These calculated values have been blurred a little, so none is exact

Crystal; Space group; System; Method; Remark; Result
C; Fd-3m; Be on C's site next to Sn on C's site; approximate HSE06; -; binding energy Eb for (Be_C-Sn_C)^{×} from Be_C^{×} + Sn_C^{×} (positive if bound) 5.73 eV
ordered Hf0.5Zr0.5O2; Pc, No. 7; substitutional F on the O site next to substitutional Ga on the Hf site, an ordered alloy; approximate HSE06; -; binding energy Eb for (F_O-Ga_Hf)^{×} from F_O^{•} + Ga_Hf′ (positive if bound) 0.46 eV
4H-SiC; P63mc, No. 186; substitutional Al on the Si site next to a Si antisite on the C site; approximate HSE06; Al_Si–Si_C(+4) may not be converged; binding energy Eb for (Al_Si-Si_C)^{••••} from Al_Si^{×} + Si_C^{•} + 3 h⁺ (positive if bound) 1.89 eV
monoclinic ZrO2; P21/c, No. 14; substitutional Sr on the Zr site next to interstitial H; approximate HSE06; the host may rearrange around Sr_Zr(0); binding energy Eb for neutral pair from neutral constituents (positive if bound) 4.34 eV
diamond cubic Si; -; substitutional N impurity next to a substitutional S impurity; approximate HSE06; -; binding energy Eb for neutral pair from neutral constituents (positive if bound) 2.19 eV
monoclinic HfO2; P21/c, No. 14; substitutional Al on the Hf site next to substitutional Sn on the Hf site; approximate HSE06; -; binding energy Eb for (Al_Hf-Sn_Hf)′ from Al_Hf′ + Sn_Hf^{×} (positive if bound) 0.19 eV
α-Al2O3; -; substitutional N on the O site next to interstitial Cu; approximate HSE06; -; binding energy Eb for (N_O-Cu_i)^{••} from N_O^{×} + Cu_i^{••} (positive if bound) 0.88 eV
beta-Ga2O3; C2/m, No. 12; substitutional C on the O site next to substitutional Zr on the Ga site; approximate HSE06; -; binding energy Eb for (C_O-Zr_Ga)′ from C_O′′ + Zr_Ga^{•} (positive if bound) 0.92 eV